crystal	symmetry	method	result
tetragonal Au3FrRb2	P4/mmm	ML-r²SCAN	m_h* (DOS) 0.385 m₀
monoclinic Au2Bi4Rh	C2/m	ML-r²SCAN	density of states at the Fermi energy 0.435 per eV per atom
tetragonal N2O5Zr4	I4cm	ML-r²SCAN	polaron-renormalised hole mass 3.19 m₀
monoclinic AuCl3Tl	C2/m	ML-r2SCAN+rVV10	density 6.21 g/cm3